Within ML-HSE06 with spin–orbit coupling, Al0.0625Ga0.9375As0.5Sb0.5/In0.1875Al0.75Ga0.0625As0.9375Sb0.0625 on GaAs(001) (remark: this method failed a lab check) is found to have an electron barrier from the first layer into the second of -0.08 eV.